crystal, symmetry, system, method, mean lattice thermal conductivity with one isotope of each element at 300 K by the Boltzmann equation in r2SCAN [W/(m K)]
ordered GeTe0.5S0.5, R3m, temperature: 300, ML-r²SCAN+rVV10, 2.7